Machine-learning estimates, not calculations

| Crystal | Symmetry | System | Functional | Migration barrier [eV] |
|---|---|---|---|---|
| AlAs | F-43m | O migration by the interstitial mechanism, zinc-blende, charge 0 | ML-DFT (r2SCAN) | 2.13 |
| GeO2 | P42/mnm | N migration by the interstitial mechanism, rutile, charge +2 | surrogate DFT (r2SCAN) | 1.27 |
| ordered zinc blende SiGe | - | B_i diffusion, charge state +3 | surrogate hybrid DFT (HSE06) | 0.56 |
| polar orthorhombic HfO2 | - | oxygen-vacancy-assisted migration of oxygen-site arsenic, charge state -1 | estimated DFT (r2SCAN) | 3.09 |
| rhombohedral LaAlO3 | - | Cr_i diffusion, charge state +1 | ML-estimated DFT (r2SCAN) | 1.64 |
| bulk 2H-WS2 | - | Si_i diffusion, charge state +2 | ML-predicted DFT (r2SCAN) | 1.15 |
| InP | - | S_i diffusion, charge state -2 | surrogate DFT (r2SCAN) | 1.12 |
| ZnS | F-43m | La migration by the vacancy mechanism, zinc-blende, on Zn's site, paired with a vacancy of Zn, charge -1 | ML-hybrid DFT (HSE06) | 1.82 |
| ZnSe | - | Ni_i diffusion, charge state +2 | ML-predicted DFT (r2SCAN) | 0.51 |
| 3C-SiC | - | Bi_i diffusion, charge state +3 | estimated DFT (r2SCAN) | 3.26 |
| Si | Fd-3m | Lu migration by the vacancy mechanism, diamond-cubic, on Si's site, paired with a vacancy of Si, charge -1 | ML-predicted DFT (r2SCAN) | 2.54 |
| ZnO | - | Mn_i diffusion, charge state 0 | ML-predicted DFT (r2SCAN) | 0.55 |
| GaP | F-43m | W migration by the interstitial mechanism, zinc-blende, charge +1 | ML-DFT (r2SCAN) | 1.31 |
| rutile TiO2 | - | titanium-vacancy-assisted migration of titanium-site beryllium, charge state -6 | surrogate hybrid DFT (HSE06) | 1.31 |
| bixbyite In2O3 | - | indium-vacancy-assisted migration of indium-site gallium, charge state -3 | ML-predicted hybrid DFT (HSE06) | 2.16 |
| diamond-cubic C | - | carbon-vacancy-assisted migration of carbon-site silicon, charge state 0 | ML-hybrid DFT (HSE06) | 7.98 |
| AlN | - | Ti_i diffusion, charge state +4 | ML-predicted hybrid DFT (HSE06) | 2.1 |
| tetragonal ZrO2 | - | oxygen-vacancy-assisted migration of oxygen-site nitrogen, charge state +3 | ML-DFT (r2SCAN) | 1.07 |
| Ir | - | iridium-vacancy-assisted migration of iridium-site scandium | estimated DFT (r2SCAN) | 2.52 |
| corundum Al2O3 | - | Cr_i diffusion, charge state +1 | ML-estimated DFT (r2SCAN) | 3.18 |
| rhombohedral LiTaO3 | - | Ga_i diffusion, charge state +1 | ML-estimated hybrid DFT (HSE06) | 1.09 |
| hexagonal La2O3 | - | oxygen-vacancy-assisted migration of oxygen-site gallium, charge state +1 | estimated DFT (r2SCAN) | 2.34 |
| rutile SnO2 | - | Mo_i diffusion, charge state +4 | surrogate DFT (r2SCAN) | 1.41 |
| HfSiO4 | I41/amd | Fe migration by the interstitial mechanism, zircon-type, charge +4 | ML-DFT (r2SCAN) | 0.83 |
| fluorite-type CaF2 | - | As_i diffusion, charge state -1 | ML-predicted DFT (r2SCAN) | 0.68 |
| fluorite-type NiSi2 | - | silicon-vacancy-assisted migration of silicon-site copper | estimated DFT (r2SCAN) | 1.66 |
| ordered crystalline InGaZnO4 | - | P_i diffusion, charge state +3 | ML-estimated hybrid DFT (HSE06) | 1.8 |
| WSe2 | P63/mmc | vanadium migration by the interstitial mechanism, bulk 2H, charge +3 | ML-predicted DFT (r2SCAN) | 1.43 |
| GaAs | - | gallium-vacancy-assisted migration of gallium-site rhenium, charge state +1 | ML-DFT (r2SCAN) | 2.31 |
| zircon-type ZrSiO4 | - | In_i diffusion, charge state +1 | ML-hybrid DFT (HSE06) | 0.22 |
| Y2O3 | Ia-3 | Hf migration by the vacancy mechanism, bixbyite, on Y's site, paired with a vacancy of Y, charge -2 | estimated DFT (r2SCAN) | 3.23 |